Machine-learning estimates for possibly hypothetical materials (not first-principles results).

Task: estimate the ML-HSE result for AgMg6Sc (P-6m2).
Answer: predicted energy gap 0.0 eV

Task: estimate the ML-HSE result for BaW2O7 (I41/amd).
Answer: predicted energy gap 3.3 eV

Q: What does ML-HSE give for Mn3Na6Si2I20 (P6322)?
A: The predicted energy gap is 2.6 eV.

Task: estimate the ML-HSE result for AuIrCo3Al3 (Pmmn).
Answer: predicted energy gap 0.0 eV